Learned estimates of DFT results for possibly hypothetical materials (not calculations).

Nb2V2ZnNiO12 in P2/c | ML-r²SCAN | m$_h$* 4.2 m_e
orthorhombic Ba$_2$CdNiO$_5$ in Pmc2$_1$ | ML-r2SCAN+U | bulk modulus K 79 GPa